Estimates, from a fitted model

Worth remembering: Na2Np4S11 has an ML-estimated enthalpy of formation of -1.56 eV/atom.
Worth remembering: UI2O6 has an ML-estimated enthalpy of formation of -1.57 eV/atom.
Worth remembering: ThZn3 has an ML-estimated enthalpy of formation of -0.37 eV/atom.